formula; functional; remark; formation energy [eV/atom]
non-crystalline Ta–Pu–Ge (66 at.% Ta, 19 at.% Pu and 15 at.% Ge); ML-r2SCAN+rVV10; a learned potential made the glass; 0.04